Formula & Space group & System & Method & Remark & Result \\
\hline
triclinic C$_{12}$H$_{12}$N$_2$Zn$_2$ & P$\bar{1}$, no. 2 & - & ML-r2SCAN+rVV10 & - & electron band mass 4 mₑ \\
amorphous Zn$_{18.5}$Al$_{10.7}$In$_{9.9}$Sn$_{3.9}$O$_{57.1}$ & - & - & ML-r2SCAN+rVV10 & a learned potential made the glass & formation energy -2.1 eV per atom \\
rhombohedral Rb$_2$Ge$_4$Te$_2$S$_5$ & R3c, no. 161 & S self-interstitial ($\mathrm{S_{i}}$), in the growth that favours it most & ML-r2SCAN+rVV10 with HSE06 band edges & further charges may be stable & midgap formation energy 0.9 eV \\
orthorhombic SnBiMoHf$_5$ & Pmm2, no. 25 & (110) facet & ML-r²SCAN & - & surface energy γ 1.4 J/m^2 \\
orthorhombic Ca$_2$HPd$_3$Pt$_3$ & Imm2, no. 44 & - & ML-r²SCAN & - & shear modulus 50 GPa \\
trigonal Al$_2$MgC$_2$ & P$\bar{3}$m1, no. 164 & Co at the Al position ($\mathrm{Co_{Al}}$) & ML-r2SCAN with HSE06 band edges & further charges may be stable & charge-state transition level (1+/0) referenced to the VBM 0.6 eV \\
Al0.875Ga0.125P/AlAs0.5P0.5 on GaP(110) & - & - & ML-HSE06 + spin-orbit coupling & this method failed a lab check & conduction band offset ΔE$_c$ (positive if lower in Al$_{0.875}$Ga$_{0.125}$P) -0.1 eV \\
amorphous Si$_{26}$Ca$_{16.6}$O$_{35}$N$_{22.4}$ & - & - & ML-r2SCAN+rVV10 & a learned potential made the glass & density 2.9 g/cm³ \\
orthorhombic Al$_6$Mg$_{19}$Y$_3$ & Pmc2$_1$, no. 26 & - & ML-r²SCAN & - & estimated electronic band gap 0.0 eV \\
1L-WSi$_2$N$_4$/Cr (100) & - & - & ML-r2SCAN+rVV10 with HSE06 band edges & this method failed a lab check & Φ$_{Bn}$ 0.3 eV \\
Sn3MoO6 & C2/c & (001) surface & ML-r2SCAN+U & - & surface energy γ 0.2 J/m^2 \\
orthorhombic Pt$_{10}$Mo$_5$Ga$_6$Ti$_9$ & Fdd2, no. 43 & - & ML-r²SCAN & - & shear modulus 88 GPa \\
hexagonal AlScCO & P6$_3$mc, no. 186 & N at the O position ($\mathrm{N_{O}}$), in the growth that favours it most & ML-r2SCAN with HSE06 band edges & further charges may be stable & midgap formation energy 0.7 eV \\
orthorhombic RhZr$_3$O & Cmcm, no. 63 & neutral O monovacancy ($\mathrm{V_{O}}$), O-rich & ML-r²SCAN & - & ΔE$_f$ 6.1 eV \\
Im-3m Cr(110) on Pnma CaZrO3(010) & - & - & ML-r2SCAN+rVV10 with HSE06 band edges & this method failed a lab check & Φ$_{Bn}$ 1.5 eV \\
Au (100) (Fm$\bar{3}$m) on a GaN (11$\bar{2}$0) (P6$_3$mc) substrate & - & - & ML-r2SCAN+rVV10 with HSE06 band edges & this method failed a lab check & Φ$_{Bn}$ 1.3 eV \\
trigonal trisilicon tetranitride (Si$_3$N$_4$) & P31c, no. 159 & Al at the Si position ($\mathrm{Al_{Si}}$), in the growth that favours it most & ML-r2SCAN with HSE06 band edges & further charges may be stable & midgap formation energy -0.1 eV \\
orthorhombic Sr$_3$P$_4$ & Fdd2, no. 43 & - & ML-r2SCAN+rVV10 & - & effective mass of a hole (m*$_h$) 1.8 mₑ \\
NaCaPd2Si & Amm2 & - & ML-r²SCAN & - & shear modulus 26 GPa \\
trigonal IrOs$_3$Sn$_2$ & P3m1, no. 156 & (11$\bar{2}$0) facet & ML-r²SCAN & - & work function 4.7 eV \\
Pu9Co3Cu3W & C2/m & - & ML-r²SCAN & - & plasma energy 1.6 eV \\
ThO$_2$ (111) (Fm$\bar{3}$m) on top of Bi$_2$Te$_3$ (0001) (R$\bar{3}$m) & - & - & ML-r2SCAN+rVV10 with HSE06 band edges & - & valence band offset ΔE$_v$ (positive if lower in Bi$_2$Te$_3$) -1.6 eV \\
amorphous Ge$_{30.2}$Ta$_{2.4}$Y$_{1.4}$O$_{61.4}$N$_{4.6}$ & - & - & ML-r²SCAN & a learned potential made the glass & formation energy -2.1 eV per atom \\
hexagonal Pt$_9$Tc$_2$In$_3$Zn & P6$_3$/mmc, no. 194 & - & ML-r²SCAN & - & intrinsic resistivity at 300 K 57 uOhm cm \\